Formula; Symmetry; Case; Method; Remark; Result
non-crystalline La85Ta8Zn7; -; -; ML-r2SCAN+rVV10; a learned potential made the glass; energy of formation ΔEf 0.06 eV/atom
Ge23S31Se11Si35 glass; -; -; an ML model of a learned potential; -; mass density (ρ) 2.96 g/cm^3
CdAl2Se2S2(013) surface; Pmmm, orthorhombic; -; ML-r²SCAN; -; ionization potential 6.32 eV
Dy2H2SeS; I4mm, tetragonal; -; ML-r²SCAN; 4f levels left out; estimated Eg 1.84 eV
K2Pt(CN)4(100) surface; Imma, orthorhombic; from the bulk band edges; ML-HSE; -; ionization potential 6.32 eV
Se3Mo2O9; P-1, triclinic; -; ML-r2SCAN+U; -; shear modulus 23.3 GPa
LaIr3Al2(11-21) surface; P6/mmm, hexagonal; -; ML-r²SCAN; -; γ_surf 1.78 J/m2
non-crystalline Al8B16Co68Nb8; -; -; ML-r²SCAN; a learned potential made the glass; mass density (ρ) 7.96 g/cm^3